ML-r2SCAN+rVV10 predicts that ZnNb₂Li₂Te₆ in P1 has a Young's modulus E of 47.6 GPa.

ML-r2SCAN+rVV10 predicts that Ti4Pt2Ga5 in P2/m has a Young's modulus E of 187 GPa.

ML-DFT (r2SCAN) predicts that Sc₂VO₃ in Immm has a Young's modulus E of 254 GPa.

ML-DFT (r2SCAN) gives Mo₂Hf₃N₃ in I4/mmm a Young's modulus E of 405 GPa.

ML-DFT (r2SCAN) predicts that Ir₄Hf₂Ge₆Sb₅N in P4mm has a Young's modulus E of 200 GPa.

ML-DFT (r2SCAN) predicts that SnCo₄Ga₇Sc₂₄ in P-62m has a Young's modulus E of 113 GPa.

ML-DFT (r2SCAN) gives Pt₅Ag₁₅La₃Ba in R3m a Young's modulus E of 83 GPa.

ML-DFT (r2SCAN) predicts that ZnRu₆Co in C2/m has a Young's modulus E of 349 GPa.

ML-DFT (r2SCAN) gives Cu₂Ni₆N in Fm-3m a Young's modulus E of 181 GPa.

ML-DFT (r2SCAN) predicts that Sr12Gd3Ru7O10 in C2 has a Young's modulus E of 103 GPa.

ML-DFT (r2SCAN) gives VCu8Si2 in Immm a Young's modulus E of 162 GPa.

ML-DFT (r2SCAN) predicts that V₂PbN₄ in Ama2 has a Young's modulus E of 86 GPa.